Learned estimates of DFT results for real and hypothetical materials

Q: What does ML-r2SCAN+rVV10 give for Ti2Tl2In6As4Se5 (P-4m2)?
A: The incompressibility is 38.7 GPa.

Task: estimate the ML-r2SCAN meta-GGA result for La<sub>4</sub>PTe<sub>3</sub> (I4/mmm).
Answer: incompressibility 61 GPa

Task: estimate the ML-r2SCAN meta-GGA result for MgNiMo3Pd13 (Fm-3m).
Answer: incompressibility 196 GPa

Task: estimate the ML-r2SCAN+rVV10 result for Mn3PtTe8 (R-3m).
Answer: incompressibility 33.1 GPa

Q: What does ML-r2SCAN+rVV10 give for SnTeSe (P-4)?
A: The incompressibility is 16.7 GPa.

Task: estimate the ML-r2SCAN+rVV10 result for MgCa<sub>2</sub>Se<sub>3</sub> (P-3m1).
Answer: incompressibility 58 GPa

Task: estimate the ML-r2SCAN meta-GGA result for BaNiSe<sub>2</sub> (P4/nmm).
Answer: incompressibility 47.7 GPa

Task: estimate the ML-r2SCAN+rVV10 result for Sr2CaDyO (P4/mmm).
Answer: incompressibility 34.7 GPa